Compound & Theory & Remark & Work of separation [J/m²] \\
\hline
bilayer Ga2O3 & ML-r²SCAN+rVV10 & this method failed a lab check & 0.41 \\
bilayer SbAsO₃ & ML-r²SCAN+rVV10 & this method failed a lab check & 0.36 \\
bilayer LiAsH₂O₂ & ML-r²SCAN+rVV10 & this method failed a lab check & 0.19 \\
bilayer Nb3Br8 & ML-r²SCAN+rVV10 & this method failed a lab check & 0.24 \\
bilayer TaSe₂ & ML-r²SCAN+rVV10 & this method failed a lab check & 0.36 \\
bilayer GeI₂ & ML-r²SCAN+rVV10 & this method failed a lab check & 0.20 \\
bilayer TaSe₄I & ML-r²SCAN+rVV10 & this method failed a lab check & 0.27 \\
bilayer TaMn₂S₃ & ML-r²SCAN+rVV10 & this method failed a lab check & 0.34 \\
bilayer KTe₂H₃O₃ & ML-r²SCAN+rVV10 & this method failed a lab check & 0.38 \\
bilayer CrGeTe₃ & ML-r²SCAN+rVV10 & this method failed a lab check & 0.29 \\
bilayer MoTe₃ & ML-r²SCAN+rVV10 & this method failed a lab check & 0.36 \\
bilayer NiC₄N₂H₈O₄ & ML-r²SCAN+rVV10 & this method failed a lab check & 0.55 \\
bilayer Sr3Fe2O5Br2 & ML-r²SCAN+rVV10 & this method failed a lab check & 0.32 \\
bilayer WS₂ & ML-r²SCAN+rVV10 & this method failed a lab check & 0.34 \\
bilayer LuBr(OH)₂ & ML-r²SCAN+rVV10 & this method failed a lab check & 0.75 \\
2L-ScI(OH)₂ (SG 62) & ML-r²SCAN+rVV10 & this method failed a lab check & 0.49 \\
bilayer HgBi2S4 & ML-r²SCAN+rVV10 & this method failed a lab check & 0.50 \\
bilayer TaOsSe₄ & ML-r²SCAN+rVV10 & this method failed a lab check & 0.36 \\
bilayer Sr₂CuSe₂Br₂ & ML-r²SCAN+rVV10 & this method failed a lab check & 0.28 \\
bilayer MoZnTeO₆ & ML-r²SCAN+rVV10 & this method failed a lab check & 0.54 \\
bilayer MgBi₂O₄ & ML-r²SCAN+rVV10 & this method failed a lab check & 0.40 \\
bilayer CrSeTe₃ & ML-r²SCAN+rVV10 & this method failed a lab check & 0.35 \\
bilayer GeP2 & ML-r²SCAN+rVV10 & this method failed a lab check & 0.30 \\
bilayer Zr₂BiTe₂ & ML-r²SCAN+rVV10 & this method failed a lab check & 0.38 \\
bilayer V₂CuTe₄ & ML-r²SCAN+rVV10 & this method failed a lab check & 0.40 \\
bilayer NiTeO₄ & ML-r²SCAN+rVV10 & this method failed a lab check & 0.45 \\
bilayer Hf₂SiAsTe₂ & ML-r²SCAN+rVV10 & this method failed a lab check & 0.40 \\
bilayer NbFeTe₃ & ML-r²SCAN+rVV10 & this method failed a lab check & 0.34 \\
bilayer ZrNI & ML-r²SCAN+rVV10 & this method failed a lab check & 0.26 \\
bilayer MnTe & ML-r²SCAN+rVV10 & this method failed a lab check & 0.32 \\
bilayer CuTeI & ML-r²SCAN+rVV10 & this method failed a lab check & 0.30 \\
bilayer ScVTe4 & ML-r²SCAN+rVV10 & this method failed a lab check & 0.34 \\